crystal & space group & case & theory & surface energy per unit area [J/m^2] \\
\hline
Ga$_{2}$N$_{3}$Sc & #31 & (120) surface plane & ML-r2SCAN & 1.63 \\
Bi$_{2}$MgS$_{4}$ & #55 & (120) surface plane & ML-r2SCAN+rVV10 & 0.43 \\